We used a machine-learned model to estimate what the named method would give for every value below; these are not calculations or measurements. Some random noise has been added.

The estimated r2SCAN number for the segregation energy of interstitial Sc at the boundary between SiGe(110) and a film of NiSi₂ (remark: an idealized interface) is -2.51 eV.
With estimated r2SCAN, the segregation energy (negative when the best interface site is more stable than a site inside the semiconductor) for Zr at an interstitial site in the interfacial region of TiSi₂/Ge(001) (remark: an idealized interface) is -3.3 eV.
Going by estimated r2SCAN, the interfacial segregation energy (energy at the preferred interface site, taking the semiconductor interior as zero) for a single Mg atom replacing Si at the interface between NiSi₂ and Si(110) (remark: an idealized interface) should be -2.90 eV.
For the interface segregation energy (lowest-energy interface site minus semiconductor bulk site) of the Ag interstitial placed at the Sn-on-Si(111) interface (remark: an idealized interface), estimated r2SCAN yields -2.5 eV.
At the estimated r2SCAN level, the interfacial segregation energy (energy at the preferred interface site, taking the semiconductor interior as zero) for an interface between Pt₇Cu (relaxed from COD 9017665) and SiGe(110) containing the W_i defect (remark: an idealized interface) is -2.7 eV.
When a single Zn atom replacing Si placed at the Nb₃Pt-on-Si(001) interface (remark: an idealized interface) is treated with estimated r2SCAN, the segregation energy (dopant energy at the best interface site minus that inside the semiconductor) is -1.70 eV.
Estimated r2SCAN interface segregation energy for a substitutional Ga atom at the interface that Si(001) forms with Nb (remark: an idealized interface): about -1.0 eV.
